Machine-learning estimates, not calculations

formula	method	remark	interfacial work of separation [J/m^2]
AlInP₂(100) [zincblende (110)] deposited on SrTiN₂(001)	ML-predicted r²SCAN+rVV10	-	0.9
CsCl(100) deposited on ZnSe(100)	ML-predicted r²SCAN+rVV10	-	1
TiAlN₂(001) [rock salt (100)] deposited on MgSe(100)	ML-predicted r²SCAN+rVV10	this method failed a lab check: work of separation	0.9
N-terminated Ta₂N(112̄1)–Ir(111) interface	ML-predicted r²SCAN+rVV10	this method has passed no lab check, and failed one on pairs that react	3.4
BaAg₅(112̄1) deposited on In(110)	ML-predicted r²SCAN+rVV10	-	1.5
MoC(101̄0) deposited on CuAl(001)	ML-predicted r²SCAN+rVV10	-	3.7
LaBi(100) deposited on TaSi₂(101̄0)	ML-predicted r²SCAN+rVV10	-	1.8
LaZn(110) deposited on SrPd₅(0001)	ML-predicted r²SCAN+rVV10	-	3.8
Si₂N₂O(010)–RuAl(110) interface	ML-predicted r²SCAN+rVV10	this method failed its lab check	2.3
Ta₃Al₂C(110) deposited on WC(112̄0)	ML-predicted r²SCAN+rVV10	-	4.6
TaB(001) deposited on La₁₀Si₈O₃(101̄0)	ML-predicted r²SCAN+rVV10	-	3
CoAl(110) on TaN(110) (rock salt structure)	ML-predicted r²SCAN+rVV10	this method has passed no lab check, and failed one on pairs that react	3.7
trigonal La₂O₃(0001) deposited on InN(0001)A	ML-predicted r²SCAN+rVV10	-	2
BeS(110) deposited on Al₂TiO₅(010)	ML-predicted r²SCAN+rVV10	-	0.6
Pm-3m SrTl(100) on Pm-3m NbIr3(110)	ML-predicted r²SCAN+rVV10	-	3.3
HfB₂(112̄0) deposited on SrMg₂N₂(101̄1)	ML-predicted r²SCAN+rVV10	this method failed a lab check: work of separation	2